## amorphous (In₂O₃)₀.₄(Nb₂O₅)₀.₂₆₇(SnO₂)₀.₃₃₃
ML-r2SCAN results
remark: a learned potential made the glass
ε(0): 18.0

## amorphous Si₀.₇₉La₀.₁₈Al₀.₀₃O₁.₁₃N₀.₅₁
ML-r2SCAN results
remark: a learned potential made the glass
form. energy: -2.43 eV per atom

## CsSi₃BP₄ (Pbcm, orthorhombic), interchange of one Cs atom and one Si atom, charge: 0
ML-r2SCAN+rVV10 results
formation energy of a close antisite pair: 4.95 eV

## FeSc2TiO6 (P1), Fe migration by the vacancy mechanism, charge: 1, path: the easiest
ML-r2SCAN+U on a learned potential's paths results
activation barrier for hopping: 1.31 eV

## GaY₂LaO₆ (Cmc2₁, orthorhombic)
ML-r2SCAN results
low-frequency dielectric constant: 14.6

## ZnFe (R3̄m, rhombohedral), (011̄2) slab
ML-r2SCAN results
specific surface energy: 1.72 J/m^2

## Ga₉Cu₁₁ (P2₁/m, monoclinic), neutral Cu vacancy defect (v_Cu), Cu-rich
ML-r2SCAN results
formation energy E_f: 0.12 eV

## Ir₄Bi₆La₄O₂₃ (P1̄, triclinic)
ML-HSE06 results
remark: without LO-TO splitting
highest optical phonon frequency at Γ: 695 cm-1

## amorphous W67B28Ta5
ML-r2SCAN results
remark: a learned potential made the glass; the modulus is about 15% above a fully relaxed glass's
elastic modulus: 277 GPa

## UAc₂Sr₃N₆ (C2/m, monoclinic)
ML-r2SCAN results
estimated energy band gap: 1.28 eV

## Sr3TiO5 (Cc)
ML-r2SCAN results
estimated energy band gap: 3.38 eV

## calcium metagermanate (Pnma, orthorhombic), Sr-on-Ca substitution (Sr_Ca)
ML-r2SCAN with HSE06 band edges results
remark: further charges may be stable
(+/0) defect level above the top of the valence band: 0.63 eV

## amorphous Ag₂₃Ge₃₀As₄₇ (at.%)
ML-r2SCAN+rVV10 results
remark: a learned potential made the glass
gravimetric density: 6.20 g/cm3

## CuPd(110)/OsB₂(110)
ML-r2SCAN+rVV10 results
remark: this method failed a lab check
ideal work of separation: 3.73 J/m^2

## Al₂Ni₈Si (P4/mmm, tetragonal)
ML-r2SCAN results
shear modulus of elasticity: 98 GPa

## ZrK₄Cs₂OF₈ (I4mm, tetragonal), temperature: 300
ML-r2SCAN results
r2SCAN-BTE orientationally averaged lattice thermal conductivity at 300 K in the isotopically pure limit: 0.89 W/(m·K)

## Ni3Sb on Si(001), with segregated Te
ML-r2SCAN with HSE06 band edges results
remark: this method failed a lab check
Schottky barrier Φn: 0.39 eV

## PdSi (Pnma), (011) surface
ML-RPBE results
RPBE ΔE_ads(*O): -0.37 eV

## Y₄SbO₄Br (C2/m, monoclinic), (111) slab
ML-r2SCAN results
valence band maximum below the vacuum level: 3.51 eV

## Bi(0001)/1L MoSi₂N₄
ML-r2SCAN+rVV10 results
energy per unit area to separate the interface into unrelaxed slabs: 0.24 J/m^2

## BeMg₃S₄ (I4̄2m, tetragonal)
ML-r2SCAN, quasi-harmonic to first order results
αV/3 at 300 K (r2SCAN): 5.9 ppm/°C

## RuOsP8 (P-31c), (21-30) surface
ML-r2SCAN+rVV10 results
specific surface energy: 1.74 J/m^2

## TlAl3N4 (P-43m), interstitial Al, in the growth that favours it most
ML-r2SCAN with HSE06 band edges results
remark: further charges may be stable
defect formation energy with EF halfway between the VBM and CBM: 5.32 eV

## PrCs₂Te₂Br (P3̄m1, trigonal), (0001) slab, from the bulk band edges
ML-HSE06 results
remark: 4f levels left out
valence band maximum below the vacuum level: 3.18 eV